Calculated results with some random noise added

We ran approximate HSE06 on an extra Cu atom between lattice sites directly beside La at a site normally held by Hf in baddeleyite-type HfO2 and found that its binding energy (attraction positive) for La_Hf(0) + Cu_i(+2) → La_Hf–Cu_i(+2) is 0.97 eV.

We ran approximate HSE06 on one Au atom in place of a host Si atom next to the F interstitial in diamond cubic Si in Fd-3m and found that its defect-pair binding energy for Au_Si(0) + F_i(-1) → Au_Si–F_i(-1) is 1.1 eV.